Output of a DFT surrogate:

[ML-r2SCAN+rVV10] interface between Fe(110) and polar orthorhombic hafnia-structured ZrO2(210) (remark: this method failed a lab check): work of separation = 1.62 J/m²